Estimated by a model fitted to DFT

| Compound | Theory | Remark | Work of separation [J m⁻²] |
|---|---|---|---|
| PtSn(10-11)/Ni3N(0001) | ML-predicted r2SCAN+rVV10 | - | 3.21 |
| Nb3Si(100)/TaC(100) | ML-predicted r2SCAN+rVV10 | - | 2.89 |
| Ti2C(110)/PtAs2(100) | ML-predicted r2SCAN+rVV10 | this method failed a lab check: work of separation | 3.93 |
| Cu(001)–bixbyite-structured In2O3(110) interface | ML-predicted r2SCAN+rVV10 | this method failed a lab check: a work of adhesion's change between two substrates | 1.72 |
| Pnma SrNbO3(101) on P63/mmc Be(0001) | ML-predicted r2SCAN+rVV10 | - | 1.87 |
| Co2MnGa(110)/NbPd3(001) | ML-predicted r2SCAN+rVV10 | - | 4.6 |
| perovskite CaSnO3(001)/hexagonal Si3N4(10-10) | ML-predicted r2SCAN+rVV10 | - | 2.33 |
| Im-3m Na(111) on 6H SiC(0001)B | ML-predicted r2SCAN+rVV10 | this method failed a lab check: work of separation | 2.3 |